Please note that all values here are machine-learned estimates of the indicated method's results, not actual calculations or measurements. Some random noise has been added.

ML-HSE06 puts the association energy (energy released on pairing, with all species neutral) for Zr substituting for In with Ba occupying one Zn site as its nearest neighbour in crystalline InGaZnO4, with Ga and Zn ordered in rows at about 1.1 eV.
With the ML-r2SCAN functional, the segregation energy per dopant atom for an extra Sc atom between lattice sites at the interface that Si(110) forms with Ti2AlN (MAX phase) (remark: an idealized interface) works out to -2.6 eV.
The interface segregation energy for a substitutional Be atom in the interfacial region of Tm/SiGe(001) (remark: an idealized interface), according to ML-r2SCAN, is -0.86 eV.
At the ML-r2SCAN level, the segregation energy (final minus initial energy as the dopant leaves the semiconductor interior for the best interface site) for the Li interstitial at the interface of amorphous Hf0.7Ga0.3O1.85 on SiGe3(001) (remark: an idealized interface; a learned potential made the glass) is about -2.7 eV.
The ML-HSE06 data give the pair binding energy for a single Ni interstitial next to a single Ag interstitial in rutile TiO2 (remark: all defects neutral) as about -0.1 eV.
We report the ML-HSE06 pair binding energy (energy of the isolated neutral defects minus that of the neutral pair) for P occupying one O site immediately neighbouring Cd substituting for Mg in rock-salt MgO as 0.62 eV.
For a system consisting of a pair of adjacent defects in SiGe, ordered as zinc blende (the real alloy is random) comprising the Br-on-Ge substitution and Ag substituting for Ge (remark: all defects neutral), the ML-HSE06 pairwise binding energy is about 1.46 eV.
When a defect pair in SiGe with Ga substituting for Ge next to substitutional Sr on the Ge site is treated with ML-HSE06, the binding energy (drop in energy from two distant neutral defects to one neutral pair) is 0.6 eV.
